# A fitted model's guesses for known or invented materials

When magnesium germanium phosphide(101) surface [I-42d, No. 122] is calculated with ML-r²SCAN, the adsorption energy of S by r2SCAN is -1.15 eV.